Within ML-r2SCAN+rVV10, non-crystalline YZrON (34.8 at.% Y, 7.1 at.% Zr, 41.2 at.% O and 16.8 at.% N) (remark: a learned potential made the glass) is found to have a density of 5.1 g/cm³. Sc3Ru3BSi2 in P-62m, hexagonal was studied in ML-DFT-PBEsol, where its phonon-limited resistivity at 300 K equals 40 μΩ cm. Within ML-DFT-r2SCAN, NaCuAl2S4 in Pmn21, orthorhombic is found to have a mean lattice thermal conductivity with one isotope of each element at 300 K by the Boltzmann equation in r2SCAN of 3.2 W/(m K). a LaSe(100)/AgBr(100) stack was studied in ML-r2SCAN+rVV10 with HSE06 band edges (remark: this method failed a lab check), where its electron barrier equals -0.1 eV.